A fitted model's guesses.

We ran ML-r2SCAN meta-GGA on MgAl₃ (I4/mmm) and found that its plasma energy ħω_p is 9.57 eV. When Ni₅GaAs₂ (C2) is calculated with ML-r2SCAN meta-GGA, the elastic shear modulus is 55 GPa. When a (001)-oriented surface of LiCoBr₂F (Amm2) (from the bulk band edges) is calculated with ML-r2SCAN+U, the IP is 7.07 eV. When Mo (110) on Ta₂O₅ (111) is calculated with ML-r2SCAN+rVV10 with HSE06 band edges, the Φ_Bn is 0.82 eV.